{"compound": "BiGaO3/Ba0.5Pb0.5Sn0.5Ti0.5O3 on LaScO3(001)", "method": "an ML model of a dielectric-dependent hybrid + SOC", "remark": "this method failed a lab check", "valence band discontinuity ΔEv (positive if higher in the first layer) [eV]": 0.5}
{"compound": "β-Al0.75In0.25GaO3/β-Al0.75In0.5Ga0.75O3 on β-Al0.25Ga1.75O3(010)", "method": "an ML model of a dielectric-dependent hybrid + SOC", "remark": "this method failed a lab check", "valence band discontinuity ΔEv (positive if higher in the first layer) [eV]": 0.0}
{"compound": "β-Al0.75In0.5Ga0.75O3/β-Ga2O3 on β-Al0.75Ga1.25O3(010)", "method": "an ML model of a dielectric-dependent hybrid + SOC", "remark": "this method failed a lab check", "valence band discontinuity ΔEv (positive if higher in the first layer) [eV]": 0.1}
{"compound": "Ca₀.₅Pb₀.₅Zr₀.₅Sn₀.₅O₃/NaNbO₃ heterojunction, pseudomorphic on LSAT(001)", "method": "an ML model of a dielectric-dependent hybrid + SOC", "remark": "this method failed a lab check", "valence band discontinuity ΔEv (positive if higher in the first layer) [eV]": 1.2}